crystal & space group & system & theory & diffusion energy barrier [eV] \\
\hline
Sc$_{6}$TeO$_{12}$ & R$\bar{3}$ & Sc vacancy migration, ion charge: 3, path: the easiest & ML-r2SCAN on a learned potential's paths & 2.47 \\
tetragonal Heusler Rh$_{2}$FeSb & - & Rh vacancy migration, path: the easiest & ML-r2SCAN on a learned potential's paths & 2.09 \\
Zn$_{2}$SnGe$_{25}$HN$_{35}$ & P$\bar{1}$ & Zn vacancy migration, ion charge: 2, path: the easiest & ML-HSE06 on a learned potential's paths & 2.27 \\
CaFe2O4-type BaLa$_{2}$O$_{4}$ & - & O interstitial migration, ion charge: -2, path: the easiest & ML-HSE06 on a learned potential's paths & 0.80 \\
ordered AgGa$_{0.5}$Al$_{0.5}$O$_{2}$ & R$\bar{3}$m & O interstitial migration, ion charge: -2, path: the easiest & ML-r2SCAN on a learned potential's paths & 0.75 \\
Ca3Mg2Cu10Ge5Se20 & I-42m & Cu migration by the vacancy mechanism, charge: 1, path: the easiest & ML-HSE06 on a learned potential's paths & 0.72 \\
Ba$_{2}$Mn(OH)$_{6}$ & P2$_{1}$/c & H interstitial migration, ion charge: 1, path: the easiest & ML-r2SCAN on a learned potential's paths & 0.46 \\
Cd$_{7}$NiTe$_{8}$ & F$\bar{4}$3m & Te interstitial migration, path: the easiest & ML-HSE06 on a learned potential's paths & 0.38 \\
zincblende MgS & - & Mg vacancy migration, ion charge: 2, path: the easiest & ML-r2SCAN+rVV10 on a learned potential's paths & 0.83 \\
NiLi$_{4}$ & I4/m & Li vacancy migration, path: the easiest & ML-r2SCAN on a learned potential's paths & 0.15 \\
C$_{15}$H$_{11}$Cl$_{2}$NOS & P$\bar{1}$ & S vacancy migration, ion charge: 2, path: the easiest & ML-HSE06 on a learned potential's paths & 1.06 \\
WVNa₅S₈ & P4̄ & sulfur vacancy (Vac_S) diffusion, ion charge: -2, path: the easiest & ML-r2SCAN+rVV10 on a learned potential's paths & 0.66 \\
Lu$_{2}$Ti$_{2}$O$_{7}$ & C2/m & Lu vacancy migration, ion charge: 3, path: the easiest & ML-r2SCAN on a learned potential's paths & 1.72 \\
LiCd$_{2}$GaS$_{4}$ & Pmn2$_{1}$ & Li vacancy migration, ion charge: 1, path: the easiest & ML-HSE06 on a learned potential's paths & 1.03 \\
Ag$_{2}$ZnGeTe$_{4}$ & I$\bar{4}$ & Ag vacancy migration, path: the easiest & ML-r2SCAN+rVV10 on a learned potential's paths & 0.65 \\
ordered In$_{0.75}$Al$_{0.25}$As & P$\bar{4}$3m & Al interstitial migration, ion charge: 3, path: the easiest & ML-r2SCAN+rVV10 on a learned potential's paths & 1.26 \\